| Formula | Method | Remark | n-type barrier height [eV] |
|---|---|---|---|
| Fd-3m PrPt2(110) on Fm-3m GeSe(111), fit 2 | ML-r²SCAN+rVV10 with HSE06 band edges | this method failed a lab check; 4f levels left out | 0.3 |